Estimates for ideal, clean interfaces

* Fm-3m Co2MnSi(111) on Pm-3m TiRu(111): estimated r2SCAN+rVV10 work of separation W<sub>sep</sub> 4.5 J m-2
* P6<sub>3</sub>/mmc Tb (10-10) on P-3m1 MgAl<sub>2</sub>C<sub>2</sub> (0001): estimated r2SCAN+rVV10 (remark: this method failed a lab check: work of separation) work of separation W<sub>sep</sub> 2.2 J m-2
* Ni(111) on W2B(101) (CuAl2 structure): estimated r2SCAN+rVV10 (remark: this method has passed no lab check, and failed one on pairs that react) work of separation W<sub>sep</sub> 5 J m-2
* TiB (101) (FeB structure) with a TiAl (101) overlayer: estimated r2SCAN+rVV10 (remark: this method has passed no lab check, and failed one on pairs that react) work of separation W<sub>sep</sub> 3.7 J m-2
* I4<sub>1</sub>/amd WB (001) on P3<sub>1</sub>21 IrGe<sub>4</sub> (10-10): estimated r2SCAN+rVV10 work of separation W<sub>sep</sub> 2.6 J m-2
* Im-3m Cs (111) on P6<sub>2</sub>22 NbGe<sub>2</sub> (0001): estimated r2SCAN+rVV10 work of separation W<sub>sep</sub> 0.9 J m-2
* Im-3m W (110) on P4<sub>2</sub>/mnm CrO<sub>2</sub> (110): estimated r2SCAN+rVV10 work of separation W<sub>sep</sub> 2.8 J m-2
* P-62m TaN (11-20) on Pm-3m VRh<sub>3</sub> (110): estimated r2SCAN+rVV10 work of separation W<sub>sep</sub> 3.4 J m-2
* Immm Li<sub>2</sub>PdO<sub>2</sub> (001) on F-43m GaSb (100): estimated r2SCAN+rVV10 work of separation W<sub>sep</sub> 0.5 J m-2